Estimates from a network trained on simulations for possibly hypothetical materials (not first-principles results)

crystal; space group; case; method; work function [eV]
MnO4Y3; I4/mmm, #139; (105) surface plane; ML-r2SCAN; 2.87
Cd6InSr2; P-3m1, #164; (01-13) surface plane; ML-r2SCAN; 3.41
GaGeIr; R-3m, #166; (0001) surface plane; ML-r2SCAN; 4.68
SiZr6; P3m1, #156; (11-20) surface plane; ML-r2SCAN+rVV10; 3.62
Co6GaV5; Cmmm, #65; (021) surface plane; ML-r2SCAN; 4.11
Al2Ni3Np; P-3m1, #164; (10-10) surface plane; ML-r2SCAN; 3.91
TiNiSi2; P4/nmm; (102) surface; ML-r2SCAN; 4.52
LaRh2Sn2; C2/m, #12; (20-1) surface plane; ML-r2SCAN; 3.13
ScFe4Sb12; Im-3; (100) surface; ML-r2SCAN; 4.54
GeRuTi4; F-43m, #216; (110) surface plane; ML-r2SCAN; 3.67
Au12Ga3Mg6Re; C2/m, #12; (001) surface plane; ML-r2SCAN; 4.48
BiY6S3; P21/m; (30-1) surface; ML-r2SCAN; 3.20
Ga2In; Pnnm, #58; (010) surface plane; ML-r2SCAN+rVV10; 4.30
LuCa2Pt3Sn2Bi; Cmc21; (110) surface; ML-r2SCAN; 3.54
EuAl; C2/m; (001) surface; ML-r2SCAN; 2.68
CoNiZn; Pnma, #62; (100) surface plane; ML-r2SCAN; 4.40
FeTa2Pt2; P4/m; (111) surface; ML-r2SCAN; 4.37
Cu2P4Ra; P63/mmc, #194; (10-12) surface plane; ML-r2SCAN; 3.91
In5Sn6; C2/m; (110) surface; ML-r2SCAN; 4.11
Ag8Ni10Rh5Ta3Zn4; P21/m, #11; (014) surface plane; ML-r2SCAN; 4.68
Ce3Si4Zn4; Immm, #71; (103) surface plane; ML-r2SCAN; 3.69
Hf2RhSn; P4/mmm; (001) surface; ML-r2SCAN; 4.59
Na2Te6Y3; C2/m, #12; (001) surface plane; ML-r2SCAN; 3.64
Nb2S; Fmm2, #42; (010) surface plane; ML-r2SCAN+D4; 4.10